Machine-learning estimates, not calculations

{"formula": "pyrite-type PtAs2 (100) on top of cubic SnF3 (100)", "xc": "ML-estimated r2SCAN+rVV10", "W_sep [J/m^2]": 0.5}